Neural-network predictions for known or invented materials (not calculations)

β-Al$_{1.5}$In$_{0.25}$Ga$_{0.25}$O$_3$/β-Al$_{0.75}$Ga$_{1.25}$O$_3$ heterostructure, pseudomorphic on β-Al$_{0.5}$Ga$_{1.5}$O$_3$(001) by an ML model of a dielectric-dependent hybrid+SOC (remark: this method failed a lab check) → electron barrier from the first layer into the second -0.22 eV
AgTaO3/BaxSr1−xZrO3 (x = 0.5) heterojunction, coherently strained to (001)-oriented BiAl0.5Y0.5O3 by an ML model of a dielectric-dependent hybrid+SOC (remark: this method failed a lab check) → electron barrier from the first layer into the second 1.31 eV